Estimates, from a fitted model

ML-estimated band gap [eV]:
Rb2TlSbCl6: 2.64
LaTe0.85ClO0.15: 1.89
Al2Zn0.8Mg0.2S4: 3.75
V2TmAsO8: 2.55
AlMo0.01N0.99: 5.54
BiKCs3IBr6: 2.74
Bi1.6Tl0.4Te3: 0.20
Rb2Zn3Sn2Se8: 1.99
Ge0.08C0.92O: 5.31
In3AgSe5: 1.17
Bi0.95Sb0.05TeBr: 0.61
Ga2Sr3P4: 1.61
Cu3Tl2O6: 1.30
Ba1.6Sr2.4GeAs4: 0.92
MnBa2Se4: 0.98
CaCd0.4Mg0.6ZnN2: 2.14